A fitted model's guesses (not first-principles results)

According to ML-r2SCAN+rVV10, NiAl(110) on top of CaWO4(001) (remark: this method failed a lab check) has an ideal work of separation (W_sep) of 0.51 J/m².